These calculated values have been blurred a little, so none is exact.

Next is Mn in place of Ga or In at the interface of In0.5Ga0.5P on GaAs(001) (1.56×10¹⁴ per cm²), where approximate r2SCAN puts the ΔE vs. main interface site (Ga site, GaAs atomic layer 8) at 0.20 eV.
Result for a Ti atom occupying a Hf lattice site in o-hafnium oxide (#29), approximate HSE06 level, (-/2-) level relative to the valence band maximum: about 5.49 eV.
As for the β-AlₓIn₁₋ₓGaO₃ (x = 0.75)–β-Al₁.₅In₀.₂₅Ga₀.₂₅O₃ heterointerface, (010) orientation, at the in-plane lattice constant of β-Ga₂O₃, the conduction band offset ΔE_c (positive if lower in the first layer) with approximate dielectric-dependent hybrid + spin-orbit coupling comes out at 0.55 eV.
Within the approximate PBE0 approximation, the (+/0) level relative to the valence band maximum for a S atom occupying an O lattice site paired with a N atom occupying an O lattice site in α-quartz silica (#154) takes the value about 3.4 eV.
Question: For a Ga monovacancy paired with a Si atom occupying a Ga lattice site in monoclinic IGZO (InGaZnO₄) (#10, alloy in an ordered configuration) (remark: the host may rearrange around Si_Ga–v_Ga(+1); Si_Ga–v_Ga can rearrange into a lower defect), what is the metastable (+/0) level's depth below the conduction band minimum in approximate HSE06? Answer: about 1.0 eV.
Approximate r2SCAN+rVV10 with HSE06 band edges valence band offset ΔE_v (positive if lower in the substrate) for a film of Cu₃TaS₄(100) on Cu₂ZnSnS₄(001): -1.66 eV.
Approximate r2SCAN predicts the lowest energy found relative to the nearest-neighbour configuration for defects 5.36 Å apart in charge state 0 for a Si atom occupying an Al lattice site paired with a Mg atom occupying an Al lattice site in rhombohedral lanthanum aluminate to be 0.31 eV.
For the S–vacancy pair moving on the O sublattice in wurtzite zinc oxide (charge state 0) (remark: In r2SCAN, at the highest saddle, a mostly filled level lies 0.18 eV above the host's conduction edge, so with that method's gap the defect may not hold this charge there), we find the approximate HSE06 ΔE_m for migration in the (0 0 1) plane to be 2.76 eV.
The [0 0 1] migration barrier that approximate r2SCAN assigns to interstitial C diffusion in orthorhombic yttrium fluoride (charge state -2, unpaired electrons: 2) is 1.08 eV.
